These calculated values have been blurred a little, so none is exact

A F–N defect pair ($\mathrm{F_{O}}$–$\mathrm{N_{O}}$) in baddeleyite-type hafnium oxide was studied in approximate DFT-HSE06, where its binding energy (positive if they attract) (Fermi level at mid-gap) equals -0.11 eV. Within approximate DFT-r2SCAN, $\mathrm{Be_{i}}$ migration in monoclinic zirconia (space group P2$_{1}$/c) (charge state +2) is found to have a migration barrier (along [0 0 1]) of 0.61 eV. Cl on O's site next to a vacancy of Al in alpha-Al2O3 (space group R-3c) was studied in approximate DFT-HSE06 (remark: Cl_O–v_Al can rearrange into a lower defect; v_Al can rearrange into a lower defect), where its binding energy (positive if they attract) (between neutral defects) equals 9.37 eV. A C–Sc defect pair ($\mathrm{C_{N}}$–$\mathrm{Sc_{Ga}}$) in wurtzite gallium nitride was studied in approximate DFT-HSE06, where its binding energy (positive if they attract) (Fermi level at the conduction band's bottom) equals -0.44 eV.